Predictions of a model fitted to DFT for materials that may not exist.

Q: What does ML-r²SCAN+rVV10 with HSE06 band edges give for P63/mmc TlInS2(0001) on Fd-3m Y2Ti2O7(110)?
A: The valence band offset (TlInS₂ relative to Y₂Ti₂O₇) is 3.0 eV.

Q: What does ML-r²SCAN+rVV10 with HSE06 band edges give for P21/m HfSe3(001) on R-3m Sr3V2O8(0001)?
A: The valence band offset (HfSe₃ relative to Sr₃V₂O₈) is 0.2 eV.

Task: estimate the ML-r²SCAN+rVV10 with HSE06 band edges result for R-3m Ba2PCl(0001) on R-3m MgAl2Se4(0001), fit 2.
Answer: valence band offset (Ba₂PCl relative to MgAl₂Se₄) 1.1 eV

Q: What does ML-r²SCAN+rVV10 with HSE06 band edges give for Pnma Mg2SiO4(101) on Fm-3m PbS(100)?
A: The valence band offset (Mg₂SiO₄ relative to PbS) is -2.8 eV.

Task: estimate the ML-r²SCAN+rVV10 with HSE06 band edges result for R3m MoS2(0001) on I4/mmm Pr2O2Te(101) (remark: 4f levels left out).
Answer: valence band offset (MoS₂ relative to Pr₂O₂Te) -1.0 eV

Task: estimate the ML-r²SCAN+rVV10 with HSE06 band edges result for BiOCl(001)/Ca₄As₂O(001).
Answer: valence band offset (BiOCl relative to Ca₄As₂O) -3.6 eV

Q: What does ML-r²SCAN+rVV10 with HSE06 band edges give for La₂O₂Se(01-11)/AlP(110)?
A: The valence band offset (La₂O₂Se relative to AlP) is -0.5 eV.

Task: estimate the ML-r²SCAN+rVV10 with HSE06 band edges result for Fm-3m KI(110) on Fd-3m Ge(100).
Answer: valence band offset (KI relative to Ge) -2.8 eV

Task: estimate the ML-r²SCAN+rVV10 with HSE06 band edges result for CuBSe₂(101)/Si(111).
Answer: valence band offset (CuBSe₂ relative to Si) -0.3 eV

Q: What does ML-r²SCAN+rVV10 with HSE06 band edges give for Li₃P(0001)/Ag₃PS₄(010)?
A: The valence band offset (Li₃P relative to Ag₃PS₄) is 1.3 eV.

Q: What does ML-r²SCAN+rVV10 with HSE06 band edges give for rhombohedral InSe(0001)/BiAlO₃(11-20)?
A: The valence band offset (InSe relative to BiAlO₃) is 1.6 eV.

Task: estimate the ML-r²SCAN+rVV10 with HSE06 band edges result for Cu₂O(111)/GaAs(100).
Answer: valence band offset (Cu₂O relative to GaAs) -0.6 eV

Q: What does ML-r²SCAN+rVV10 with HSE06 band edges give for WS₂(0001)/SrAs(10-10)?
A: The valence band offset (WS₂ relative to SrAs) is -0.8 eV.

Task: estimate the ML-r²SCAN+rVV10 with HSE06 band edges result for Na₂HgO₂(001)/Ag₂BaGeS₄(110).
Answer: valence band offset (Na₂HgO₂ relative to Ag₂BaGeS₄) -1.1 eV

Q: What does ML-r²SCAN+rVV10 with HSE06 band edges give for Bi₂Te₂Se(0001)/CsBr(100)?
A: The valence band offset (Bi₂Te₂Se relative to CsBr) is 1.3 eV.

Task: estimate the ML-r²SCAN+rVV10 with HSE06 band edges result for Ag₂GeO₃(001)/cubic CdS(110).
Answer: valence band offset (Ag₂GeO₃ relative to CdS) 0.3 eV

Task: estimate the ML-r²SCAN+rVV10 with HSE06 band edges result for AlF₃(01-12)/LiCl(100).
Answer: valence band offset (AlF₃ relative to LiCl) -4.4 eV

Task: estimate the ML-r²SCAN+rVV10 with HSE06 band edges result for R-3m CdCl2(0001) on I-42m Cu2CdSnS4(001).
Answer: valence band offset (CdCl₂ relative to Cu₂CdSnS₄) -3.6 eV

Q: What does ML-r²SCAN+rVV10 with HSE06 band edges give for ScAlN₂(010) [wurtzite (10-10)]/SrSiO₃(11-1)?
A: The valence band offset (ScAlN₂ relative to SrSiO₃) is 3.1 eV.

Task: estimate the ML-r²SCAN+rVV10 with HSE06 band edges result for CaO(100)/CoSb₃(110).
Answer: valence band offset (CaO relative to CoSb₃) -2.6 eV

Task: estimate the ML-r²SCAN+rVV10 with HSE06 band edges result for GeSe(001)/Ba₄Sb₂O(101).
Answer: valence band offset (GeSe relative to Ba₄Sb₂O) -0.5 eV

Q: What does ML-r²SCAN+rVV10 with HSE06 band edges give for K₂PdCl₆(111)/FeP₂(001)?
A: The valence band offset (K₂PdCl₆ relative to FeP₂) is -0.9 eV.

Q: What does ML-r²SCAN+rVV10 with HSE06 band edges give for P-4m2 Ga2AsP(100) [zincblende (110)] on I41/a BaMoO4(001), fit 2?
A: The valence band offset (Ga₂AsP relative to BaMoO₄) is 4.0 eV.

Q: What does ML-r²SCAN+rVV10 with HSE06 band edges give for KLaO₂(10-14)/orthorhombic BiVO₄(010)?
A: The valence band offset (KLaO₂ relative to BiVO₄) is 1.1 eV.